compound  symmetry  case  functional  result
Ni₂As  P6̄2m, #189  (112̄1) face  an ML model of the study of adsorption in HSE06 (starting from r²SCAN's structures)  ΔE_ads(OH) at the HSE06 level 0.2 eV
La5Li3  Pbam  (100) surface  ML-RPBE  energy of nitrogen adsorption with the revised Perdew–Burke–Ernzerhof (RPBE) functional -2.5 eV
Cu₂ScAlO₄  P6₃/mmc, #194  (101̄0) face  ML-r²SCAN  OOH adsorption energy using the regularized-restored SCAN (r²SCAN) functional 3.6 eV
Ca5YMg4  Pmmm  (112) surface  ML-RPBE  energy of hydrogen adsorption with the revised Perdew–Burke–Ernzerhof (RPBE) functional -0.7 eV